Estimated by a model fitted to DFT

{"formula": "K(111)/V3S(110) junction", "xc": "ML-predicted r2SCAN+rVV10", "work of separation [J m⁻²]": 0.78}
{"formula": "Cr(100)/RbTbSe2(10-11) junction", "xc": "ML-predicted r2SCAN+rVV10", "remark": "this method failed a lab check: work of separation", "work of separation [J m⁻²]": 0.88}
{"formula": "Ba2SnO4(001)/GaF3(10-14) junction", "xc": "ML-predicted r2SCAN+rVV10", "work of separation [J m⁻²]": 0.52}
{"formula": "CoPt(001)/TlAsS2(001) junction", "xc": "ML-predicted r2SCAN+rVV10", "remark": "this method failed a lab check: work of separation", "work of separation [J m⁻²]": 2.37}